Estimated by a model fitted to DFT

When Nb4AlC3(0001) covered by CrSb(10-10) is calculated with ML-r2SCAN+rVV10, the interfacial work of separation is 3 J m⁻².